Values estimated by a neural network for possibly hypothetical materials (not first-principles results):

We ran ML-r2SCAN on GePt<sub>2</sub>Sn<sub>2</sub> in P2<sub>1</sub>/m, no. 11 and found that its estimated band-gap energy is 0.00 eV.
When La<sub>4</sub>FePd<sub>3</sub> in Imm2, no. 44 is calculated with ML-r2SCAN, the estimated band-gap energy is 0.00 eV.
When Ba<sub>2</sub>AlS<sub>4</sub> in Pm-3, no. 200 is calculated with ML-r²SCAN+rVV10, the estimated band-gap energy is 0.00 eV.
We ran ML-r2SCAN on Rb<sub>3</sub>Pa<sub>4</sub>Al<sub>3</sub>Sn<sub>22</sub>Ge<sub>5</sub> in P1, no. 1 and found that its estimated band-gap energy is 0.23 eV.
We ran ML-r2SCAN on KCaCuH<sub>4</sub> in P2<sub>1</sub>/m, no. 11 and found that its estimated band-gap energy is 2.94 eV.
When Ti8Cd2Hg2N7 in P-3m1 is calculated with ML-r2SCAN, the estimated band-gap energy is 0.00 eV.
When Rb<sub>2</sub>Bi<sub>4</sub>Se<sub>7</sub> in P-4m2, no. 115 is calculated with ML-rev-vdW-DF2, the estimated band-gap energy is 0.50 eV.
We ran ML-r²SCAN+U on Co<sub>4</sub>Cu<sub>3</sub>PdBr<sub>12</sub>Cl<sub>4</sub> in C2/c, no. 15 and found that its estimated band-gap energy is 0.36 eV.